orthorhombic GdGeO3(121) surface (Pnma) by ML-DFT-r2SCAN => IP 5.58 eV
monoclinic SnBaSiS4 (P21/m), vacant S site (Vac_S), in the growth that favours it most by ML-r2SCAN+rVV10 with HSE06 band edges (remark: further charges may be stable) => formation energy (E_F = E_g/2) 1.46 eV
amorphous Ga0.8Sr0.2O1.4 on monolayer MoSe2 by ML-r2SCAN with hybrid band edges (remark: a learned potential made the glass; this method failed a lab check) => electron barrier from the semiconductor into the insulator 0.80 eV
Ga2Sn2O7/Si by ML-r2SCAN with hybrid band edges (remark: a learned potential made the glass; this method failed a lab check) => electron barrier from the semiconductor into the insulator -1.18 eV
hexagonal W2IrSe5O (P-62m) by ML-r2SCAN+rVV10 => estimated band gap 0.00 eV
Pm-3m KMgF3(100) on P-3m1 CaZn2P2(0001) by ML-r2SCAN+rVV10 with HSE06 band edges => hole barrier from the film into the substrate -5.30 eV
trigonal RhCuKCl6 (P-31c) by ML-r2SCAN+rVV10 => enthalpy of formation -1.14 eV atom⁻¹
orthorhombic SnAu3Ca4(100) surface (Pmm2) by ML-DFT-r2SCAN => work function φ 2.95 eV